Estimated by a model fitted to DFT

| Crystal | Method | Remark | Work of separation W<sub>sep</sub> [J m-2] |
|---|---|---|---|
| α-Ti<sub>3</sub>AlC<sub>2</sub>(0001) on a hexagonal BeO(0001)B substrate | ML-estimated r2SCAN+rVV10 | this method failed a lab check: work of separation | 2.95 |
| Fd-3m ZnAl2S4(110) on Fm-3m Tl2PtCl6(110) | ML-estimated r2SCAN+rVV10 | - | 0.32 |